Estimates from a network trained on simulations for known or invented materials (not simulated directly).

Q: What does ML-r2SCAN+rVV10 give for LiCaSb (F-43m)?
A: The bulk modulus B0 is 34.7 GPa.

Q: What does ML-r²SCAN give for hexagonal Sn5Al4Li9 (P6222, #180)?
A: The bulk modulus B0 is 44.4 GPa.

Q: What does ML-r²SCAN give for monoclinic Ti4P2O11 (C2/c, #15)?
A: The bulk modulus B0 is 160 GPa.

Q: What does ML-r²SCAN give for Mg13Mn4Cr6Fe3 (F-43m)?
A: The bulk modulus B0 is 56 GPa.

Task: estimate the ML-r²SCAN result for tetragonal RhMgGe4 (I4/mcm, #140).
Answer: bulk modulus B0 96 GPa

Q: What does ML-r2SCAN+U give for monoclinic dimolybdenum pentoxide (C2/c, #15)?
A: The bulk modulus B0 is 126 GPa.

Task: estimate the ML-r²SCAN result for monoclinic Ga5Al4Mg2Ca9 (P21/m, #11).
Answer: bulk modulus B0 40.1 GPa

Q: What does ML-r2SCAN+rVV10 give for tetragonal MgAu5Pd4 (I4/mmm, #139)?
A: The bulk modulus B0 is 168 GPa.

Q: What does ML-r²SCAN give for rhombohedral CrCl2O8 (R-3, #148)?
A: The bulk modulus B0 is 21.4 GPa.

Task: estimate the ML-r²SCAN result for orthorhombic ScGaO3 (Cmcm, #63).
Answer: bulk modulus B0 195 GPa

Q: What does ML-r²SCAN give for cubic Cd24AgSr7O32 (Im-3, #204)?
A: The bulk modulus B0 is 123 GPa.

Q: What does ML-r2SCAN+rVV10 give for Cs2Te2S (Cc)?
A: The bulk modulus B0 is 15.0 GPa.